Q: What does ML-DFT-HSE06 give for Ho2K2B2TeO10 [P2_1/c] (remark: 4f levels left out)?
A: The estimated bandgap is 5.03 eV.

Task: estimate the ML-DFT-HSE06 result for SrHfTe2S [Pnma].
Answer: estimated bandgap 0.73 eV

Q: What does ML-DFT-HSE06 give for NbCr3Na2Se8 [P2/m]?
A: The estimated bandgap is 0.49 eV.

Q: What does ML-HSEsol give for Zn2NaCs3F8 [P-3m1]?
A: The estimated bandgap is 7.31 eV.

Task: estimate the ML-DFT-HSE06 result for BaSr3SiSnO7S [P6_3mc].
Answer: estimated bandgap 4.25 eV

Q: What does ML-DFT-HSE06 give for Cu2TlRbGe2Se6 [P4cc]?
A: The estimated bandgap is 2.00 eV.

Task: estimate the ML-DFT-HSE06 result for Mo7ZrS16 [Cm].
Answer: estimated bandgap 0.69 eV

Task: estimate the ML-DD-RSH-CAM with spin-orbit coupling result for Mg2K3Si10GeP13 [I-4].
Answer: estimated bandgap 2.15 eV

Q: What does ML-HSE06 with spin-orbit coupling give for Rb2ZnTe2 [P-3m1]?
A: The estimated bandgap is 2.25 eV.

Task: estimate the ML-DFT-HSE06 result for TlH2I [C2/m].
Answer: estimated bandgap 3.23 eV

Task: estimate the ML-DFT-HSE06 result for Ca3GeO5 [P4/ncc].
Answer: estimated bandgap 4.80 eV

Task: estimate the ML-DFT-HSE06 result for Cu2V2O7 [Immm].
Answer: estimated bandgap 3.32 eV

Task: estimate the ML-DFT-HSE06 result for TeS2 (tellurium disulfide) [Ama2].
Answer: estimated bandgap 1.99 eV

Q: What does ML-DFT-HSE06 give for Fr2NaScF6 [Fm-3m]?
A: The estimated bandgap is 8.99 eV.

Q: What does ML-DD-RSH-CAM give for NiMgF6 [Fm-3m]?
A: The estimated bandgap is 7.01 eV.

Q: What does ML-DFT-HSE06 give for C7H16N2O4 [P21]?
A: The estimated bandgap is 6.73 eV.

Q: What does ML-DFT-HSE06 give for Mn4Mg6BaGe3 [P-6m2]?
A: The estimated bandgap is 0.00 eV.

Q: What does ML-DFT-HSE06 give for Ag2Zn4Rb3CsF16 [C2/m]?
A: The estimated bandgap is 2.07 eV.

Task: estimate the ML-GW (G0W0@r²SCAN) result for Au2BaSiS4 [Pm].
Answer: estimated bandgap 2.41 eV

Q: What does ML-DFT-HSE06 give for Cs2RbAs2 [C2/c]?
A: The estimated bandgap is 0.13 eV.

Q: What does ML-DFT-HSE06 give for Be4SiGeO8 [P2_1]?
A: The estimated bandgap is 6.86 eV.

Task: estimate the ML-DFT-HSE06 result for AlAg5Cs6As2Te2O2 [Pccm].
Answer: estimated bandgap 2.05 eV

Task: estimate the ML-DFT-HSE06 result for Mo2Co2TiHfS12 [P2_1].
Answer: estimated bandgap 0.83 eV

Task: estimate the ML-DFT-HSE06 result for Ni4CdO8 [Cc].
Answer: estimated bandgap 1.70 eV